Estimates for ideal, clean interfaces

## P63/mmc PtSb(10-10) on Cmcm YGe(001)
estimated r2SCAN+rVV10 results
work of separation: 1.79 J/m²

## Pm-3m TiRu(111) on Pmn21 Cu2CdGeS4(010)
estimated r2SCAN+rVV10 results
remark: this method failed a lab check: work of separation
work of separation: 2.36 J/m²

## I4/m Ti4O5(101) on P-3m1 AgScSe2(0001)
estimated r2SCAN+rVV10 results
remark: this method failed a lab check: work of separation
work of separation: 1.77 J/m²

## Hf (0001)/B-ended aluminium diboride-type NbB$_{2}$ (0001)
estimated r2SCAN+rVV10 results
remark: this method has passed no lab check, and failed one on pairs that react
work of separation: 7.2 J/m²

## Ti$_{3}$InN (110)/TbAs (100) interface
estimated r2SCAN+rVV10 results
work of separation: 2.48 J/m²

## Ce (001)/tugarinovite-type WO$_{2}$ (100)
estimated r2SCAN+rVV10 results
remark: this method has passed no lab check, and failed one on pairs that react
work of separation: 2.7 J/m²

## hexagonal C (0001)/LiBr (100) interface
estimated r2SCAN+rVV10 results
remark: this method failed a lab check: work of separation
work of separation: 0.24 J/m²

## InGa$_{3}$N$_{4}$ (010) [wurtzite (11-20)]/MgSe (100) interface
estimated r2SCAN+rVV10 results
work of separation: 1.94 J/m²